SiGe (Ge content 87.5%)/SiGe (Ge content 6.25%) heterostructure, (001) orientation, at the in-plane lattice constant of Si₀.₇₈₁₂₅Ge₀.₂₁₈₇₅; ML-HSE06 with spin–orbit coupling (remark: this method failed a lab check); valence band offset Ev(Si₀.₁₂₅Ge₀.₈₇₅) − Ev(Si₀.₉₃₇₅Ge₀.₀₆₂₅): 0.8 eV
ML Sb₂Te₃ supported on Ni (100); ML-r2SCAN+rVV10; work of separation without relaxation: 2.7 J m⁻²
Cs₂KAlF₆ (cesium potassium aluminum fluoride) in Fm3̄m, temp. 300 K; ML-r²SCAN; isotope-pure lattice thermal conductivity (LTC): 1.6 W/mK
Nb8AlMn5 in I422; ML-r²SCAN; shear modulus: 72 GPa
orthorhombic CaSc₂O₄ (100) with a tetragonal AgTcO₄ (001) overlayer; ML-r2SCAN+rVV10 with HSE06 band edges; valence band offset Ev(AgTcO₄) − Ev(CaSc₂O₄): -0.9 eV
Ca₂Bi₂Te₂S₃ in P3̄m1, S(Bi); ML-DD-RSH-CAM (remark: further charges may be stable); (-1/0) charge transition level above the VBM: 0.5 eV
Ti₀.₄₄La₀.₄Al₀.₁₆O₁.₇₂ glass; ML-r2SCAN+rVV10 (remark: a learned potential made the glass); formation energy: -3.5 eV per atom
face-centered cubic Rh, isolated Cr impurity; ML-r²SCAN; solution energy E_sol (elemental solute reference): -0.6 eV
V₁₁Cr intermetallic in Cmmm, Cr–V antisite pair, charge: 0; ML-r²SCAN; site-exchange energy for two neighboring atoms: -0.2 eV
ordered ZnSn₀.₅Si₀.₅As₂ in I4̄; ML-r²SCAN; static εr: 14
K₂UTlWO₉ in Fmm2; ML-r²SCAN; CBM effective mass: 11 m0
melilite-type Ba₂MgGe₂O₇, Al(Mg), defect formation energy minimized over growth conditions; ML-r2SCAN with HSE06 band edges (remark: further charges may be stable); energy of defect formation with the Fermi level at the gap centre: -1.0 eV
MoTe2O7 in P21/c; ML-r²SCAN (remark: without LO-TO splitting); maximum zone-center phonon frequency (no LO-TO splitting): 945 cm^-1
hexagonal MoTe₂ (0001) with a corundum-type Cr₂O₃ (0001) overlayer; ML-r2SCAN+rVV10 with HSE06 band edges; valence band offset Ev(Cr₂O₃) − Ev(MoTe₂): -1.2 eV
orthorhombic SiS₂ (010) with a cubic SiC₂N₄ (111) overlayer; ML-r2SCAN+rVV10 with HSE06 band edges; valence band offset Ev(SiC₂N₄) − Ev(SiS₂): 0.2 eV
Li₂PaSiSbO₈ in C2; ML-r²SCAN; hole effective mass: 3.1 m0
SrTiO₃ (strontium titanium oxide) in I4/m, (1 1 0)-oriented surface, from the bulk band edges; ML-HSE; IP: 5.9 eV
(101̄1)-oriented GdFeTeO₆ surface in P3̄1c, from the bulk band edges; ML-r2SCAN+U; IP: 7.1 eV
NbCoSb (niobium cobalt antimonide) in F4̄3m, Nb–Sb antisite pair, charge: 0; ML-r²SCAN; site-exchange energy for two neighboring atoms: 0.6 eV
Ga₃Si₉Pd₆Pt₄Rh₂ in P3̄m1, neutral V(Pt), platinum chemical potential at its upper limit; ML-r²SCAN; E_f: 1.6 eV
MgSnSiO₅ in Pnma; ML-r2SCAN+rVV10; shear modulus: 61 GPa
PdIr₃Fe intermetallic in Cmcm; ML-r²SCAN; plasma frequency: 3.4 eV
Sm₃Er₂Pt₂Ge (samarium erbium platinum germanide) in I4̄2m; ML-r²SCAN; E_form: -1.0 eV per atom
Lu₃Tl intermetallic in P6₃/mmc, (101̄2)-oriented surface; ML-RPBE; H adsorption energy (RPBE): -0.9 eV